Properties predicted by machine learning for real and hypothetical materials

ML-r²SCAN with HSE06 band edges predicts that Sc5Si3 on top of GaSb(001) (remark: this method failed a lab check) has a Φ_Bn of 0.27 eV.
ML-r²SCAN with HSE06 band edges gives Sr5Si3 on top of BeTe(001) (remark: this method failed a lab check) a Φ_Bn of 1.32 eV.